# Predictions of a model fitted to DFT for known or invented materials (not simulated directly)

compound, symmetry, theory, predicted band gap [eV]
Bi1 Cl4 O4 Y3, Amm2, ML-HSE, 5.26
SrS6, P21/m, ML-HSE, 2.24
V3SbO10, P1, ML-HSE, 2.90
F8 Zn2 Zr1, I222, ML-HSE, 7.37
Ge2 O6 Sr1 Zn1, R3, ML-HSE, 4.26
Hg1 Mo2 O6 Rb2, C2/m, ML-HSE, 1.84
Bi1 Cs1 O2, Pbcm, ML-HSE, 3.90
S2 Se1 Zn3, Cc, ML-HSE, 3.01
As4 Cr3 Zr1, P2/m, ML-HSE, 0.00
Ba1 Ga1 Nb2 O8, C2/m, ML-HSE, 0.30
Cr1 F4 Tl1, Cmcm, ML-HSE, 4.22
Mn3Pd12Sn, P4/mmm, ML-HSE, 0.00
Ba1 Cl6 Rb1 Y1, P-31c, ML-HSE, 6.76
La1 Mg1 N4 Nb1 Zn1, P1, ML-HSE, 3.10
Br2 Cu2 Na2 O1, I4/mmm, ML-evGW0, 2.93
Rb4 S8 U3 Y1, R-3m, ML-HSE, 0.45